Machine-learning estimates, not calculations

ML-r2SCAN+rVV10 gives ZrAl$_{3}$(001) deposited on BaNb$_{4}$O$_{6}$(001) a work per unit area to separate the interface into two free surfaces of 2.2 J m⁻².
ML-r2SCAN+rVV10 gives Sr(0001) deposited on YIr$_{2}$(100) a work per unit area to separate the interface into two free surfaces of 2.4 J m⁻².
ML-r2SCAN+rVV10 gives the NbSi$_{2}$(11$\bar{2}$1)–Ni(111) interface (remark: this method has passed no lab check, and failed one on pairs that react) a reversible work per unit area to separate the interface into two free surfaces of 4.4 J m⁻².
ML-r2SCAN+rVV10 gives LaSF(001) deposited on NaBiO$_{3}$(0001) a work per unit area to separate the interface into two free surfaces of 0.2 J m⁻².
ML-r2SCAN+rVV10 gives P-3m1 Co2AlSi2(0001) on Im-3m Li(100) a work per unit area to separate the interface into two free surfaces of 2.6 J m⁻².
ML-r2SCAN+rVV10 predicts that NaTmS$_{2}$(10$\bar{1}$4) deposited on CoAl$_{2}$O$_{4}$(100) has a work per unit area to separate the interface into two free surfaces of 1.5 J m⁻².
ML-r2SCAN+rVV10 predicts that PbTi$_{3}$O$_{7}$(001) deposited on Ba$_{2}$PCl(10$\bar{1}$4) has a work per unit area to separate the interface into two free surfaces of 1 J m⁻².
ML-r2SCAN+rVV10 gives ZrRu(100) deposited on MgAl$_{2}$O$_{4}$(100) (remark: this method failed a lab check: work of separation) a work per unit area to separate the interface into two free surfaces of 2.8 J m⁻².
ML-r2SCAN+rVV10 predicts that Ti$_{2}$O(0001) deposited on cubic CdS(110) (remark: this method failed a lab check: work of separation) has a work per unit area to separate the interface into two free surfaces of 2.7 J m⁻².
ML-r2SCAN+rVV10 predicts that PdAs$_{2}$(111) deposited on YZn(111) has a work per unit area to separate the interface into two free surfaces of 3.5 J m⁻².
ML-r2SCAN+rVV10 predicts that CoSi$_{2}$(110) deposited on ZrSe$_{2}$(0001) (remark: this method failed a lab check: work of separation) has a work per unit area to separate the interface into two free surfaces of 0.6 J m⁻².
ML-r2SCAN+rVV10 predicts that Zn(0001) deposited on hexagonal CdSe(10$\bar{1}$0) (remark: this method failed a lab check: work of separation) has a work per unit area to separate the interface into two free surfaces of 0.6 J m⁻².
ML-r2SCAN+rVV10 predicts that YMg(111) deposited on NdTe(100) has a work per unit area to separate the interface into two free surfaces of 1.3 J m⁻².
ML-r2SCAN+rVV10 predicts that the Re-terminated ReB$_{2}$(0001)–Pd(111) interface (remark: this method has passed no lab check, and failed one on pairs that react) has a reversible work per unit area to separate the interface into two free surfaces of 5 J m⁻².
ML-r2SCAN+rVV10 gives Fd-3m LaNi2(100) on I41/a CaMoO4(001) (remark: this method failed a lab check: work of separation) a work per unit area to separate the interface into two free surfaces of 1.6 J m⁻².
ML-r2SCAN+rVV10 gives P42/nmc HfO2(001) on Fd-3m ZnAl2O4(100) a work per unit area to separate the interface into two free surfaces of 2.9 J m⁻².